Surrogate-model predictions

estimated r²SCAN+rVV10 run on W5Si3(110)/LaPt2(111) stack finished: ideal work of separation = 3.05 J m-2
estimated r²SCAN+rVV10 run on Nb(110)/In2Si2O7(010) stack (remark: this method failed a lab check: work of separation) finished: ideal work of separation = 2.76 J m-2
estimated r²SCAN+rVV10 run on Si3Ge(210) [diamond structure (310)]/AgLaOS(001) stack finished: ideal work of separation = 1.65 J m-2
estimated r²SCAN+rVV10 run on c-BN(100)/LiZnN(100) stack finished: ideal work of separation = 5.18 J m-2
estimated r²SCAN+rVV10 run on P63/mcm Zr5Al3C(10-10) on Pnma LaScO3(100) (remark: this method failed a lab check: work of separation) finished: ideal work of separation = 1.81 J m-2
estimated r²SCAN+rVV10 run on LaZn5(0001)/Tc(0001) stack finished: ideal work of separation = 3.85 J m-2
estimated r²SCAN+rVV10 run on P6/mmm CoSn(0001) on P-3m1 SrMg2As2(0001) (remark: this method failed a lab check: work of separation) finished: ideal work of separation = 1.44 J m-2
estimated r²SCAN+rVV10 run on NbP(101)/MgBr2(0001) stack (remark: this method failed a lab check: work of separation) finished: ideal work of separation = 0.24 J m-2